Estimates from a network trained on simulations for possibly hypothetical materials

Calculations on Si2YSn in Pmmn with ML-DFT (r2SCAN) yield a width of the hyperbolic frequency range of 0.00 eV.
With ML-r2SCAN+rVV10, we obtain for Sr2LaYSe4 in P2/m an imaginary dielectric function ε2 (interband only) at 1 eV of 2.6.
Calculations on the yttrium niobium palladium fluoride YNbPdF8 in R-3m with ML-DFT (r2SCAN) yield a vibrational energy at 0 K of 47 meV per atom.
With ML-DFT (r2SCAN), we obtain for Ca7MnRh8Te8O48 in P63mc a net magnetization of 0.06 T.
Calculations on URu2Zn20 in Fd-3m with ML-DFT (r2SCAN) yield a D(EF) of 0.31 per eV per atom.
With ML-r2SCAN+rVV10 shifted to the HSE06 gap, we obtain for the cesium telluride Cs2Te in I4/mmm an optical anisotropy Δn in the long-wavelength limit of 0.019.
With ML-DFT (r2SCAN), we obtain for Ca2SbN3 in Cmc21 (at 300 K) a median mean free path (MFP) of heat-conducting phonons of 78 nm.
With ML-DFT (r2SCAN), we obtain for Au2O16S4Sr in C2/c a predicted direct band gap of 2.4 eV.